Properties predicted by machine learning for known or invented materials.

- InAg4SnGe10 in Pmmm: ML-DFT (r2SCAN) estimated band gap in the presence of spin-orbit coupling 0.00 eV